Neither calculated nor measured, every value below is a machine-learned model's estimate of what the named method would find. Some random noise has been added.

Property: separation energy per unit area (after relaxation, impurity kept on the side that minimizes the energy); system: a layer of Sb(0001) on a substrate of Hf-ended HfB2(0001) (aluminium diboride structure) with C at 1.43 monolayer coverage sandwiched between them (remark: this method has passed no lab check, and failed one on pairs that react); ML-predicted r2SCAN+rVV10 value: 1.1 J/m².
Here the neutral-pair binding energy for one Zn atom in place of a host Ti atom next to Ba on the Sr sublattice in tetragonal SrTiO3 is given by ML-predicted HSE06 as 0.5 eV.
For the Pd(001)/BaO-ended cubic perovskite-type BaTiO3(001) interface with H at a coverage of 0.20 ML (remark: this method failed a lab check: a work of adhesion's change between two substrates), we find the ML-predicted r2SCAN+rVV10 relaxed interfacial work of separation to be 1.03 J/m².
When the W-on-Al substitution and the Mn_Al substitutional defect side by side in wurtzite AlN is treated with ML-predicted HSE06, the binding energy (separated minus paired, all defects neutral) is 0.91 eV.
Going by ML-predicted HSE06, the defect binding energy (pair and separate parts all uncharged, positive means bound) for Ru at a site normally held by Si and Zr on the Si sublattice on neighbouring sites in SiGe should be 0.63 eV.
In the ML-predicted r2SCAN+rVV10 description of W(110) bonded to S-ended Ti2SC(0001) (211 MAX structure) with Ti at 13.6 atoms per nm² in between (remark: this method has passed no lab check, and failed one on pairs that react), the interfacial work of separation is 4.0 J/m2.
With the ML-predicted r2SCAN+rVV10 functional, the relaxed work of separation (impurity left on the energetically preferred surface) for LaScO3(100) (orthorhombic perovskite structure) coated with W(110), with 8.7e14 C atoms per square centimetre at the boundary (remark: this method failed a lab check: a work of adhesion's change between two substrates) works out to 1.25 J/m².
Applied to a single H interstitial held at a complex of one vacancy and three Se on adjoining lattice sites in silicon, ML-predicted HSE06 gives the interstitial binding energy (relative to the existing neutral cluster and a distant neutral interstitial, positive if bound) as 3.10 eV.
In ML-predicted HSE06, the pair binding energy (energy of the isolated neutral defects minus that of the neutral pair) associated with a single Hf interstitial directly beside one Zr atom in an interstitial position in 4H-SiC is about 2.8 eV.
Result for TaN-ended ε-Fe2N-type Ta2N(11-21) coated with In(101), with 1.27 ML of N at the boundary (remark: not checked against measurements), ML-predicted r2SCAN level, relaxed separation work (lower of the values for leaving the impurity on the film or on the substrate): 0.5 J/m².
For the interfacial dopant segregation energy for substitutional Sb at the boundary between SiGe(001) and a film of RuO2 (rutile type) (remark: an idealized interface), the ML-predicted r2SCAN value is -1.29 eV.
For a system consisting of Sn at a site normally held by Si at an interface site in the Ta2Si (CuAl2 type)/Si(001) stack (remark: an idealized interface), the ML-predicted r2SCAN interfacial dopant segregation energy is -0.4 eV.
Checked the ML-predicted HSE06 pair binding energy (energy of the isolated neutral defects minus that of the neutral pair) for SiGe, ordered as zinc blende (the real alloy is random) with a single Ag interstitial sitting right next to one Nb atom in place of a host Si atom and got 2.60 eV.
[ML-predicted r2SCAN] The interfacial work of separation for Al(001)/molybdenum disilicide-type MoSi2(001) with S at 0.42 monolayer coverage between film and substrate (remark: not checked against measurements) is 0.50 J/m².
What does ML-predicted HSE06 give for the defect-pair binding energy (all species neutral, positive for attraction) of the Sc-on-Cu substitution and Na occupying one Cu site on neighbouring sites in Cu2O (Pn-3m)? 0.9 eV.
Estimated work of adhesion (energy per area to part the interface into relaxed surfaces, leaving the impurity where the energy is lower) for an interface holding a sheet density of 6.5e14 Ti atoms per cm² between Cu(111) and Sc-ended aluminium diboride-type ScB2(0001) (remark: not checked against measurements) (ML-predicted r2SCAN): about 3.05 J/m².
